Q: What does ML-DFT (r2SCAN) give for Zr3CoBi (Cmcm)?
A: The estimated band gap with SOC is 0.0 eV.